Calculated results with some random noise added

fluorite CaF2, F vacancy beside O at a F site by approximate HSE06 (remark: the host may rearrange around O_F–v_F(+2)) → transition level above valence band (+2/+1) 1.79 eV
monoclinic Ga2O3, Cl on O's site next to Li on Ga's site by approximate HSE06 → transition level above valence band (+1/0) 1.31 eV
BN (F-43m), C-on-B substitution immediately neighbouring substitutional C on the B site by approximate HSE06 (remark: some electrons of C_B–C_B(-4) may be the host's own; C_B–C_B(-4) may not be converged) → 0/-4 thermodynamic level (from VBM) 5.52 eV
germanium, one Sb atom in place of a host Ge atom and a single Sb atom replacing Ge side by side by approximate HSE06 → transition level above valence band (+2/0) 1.2 eV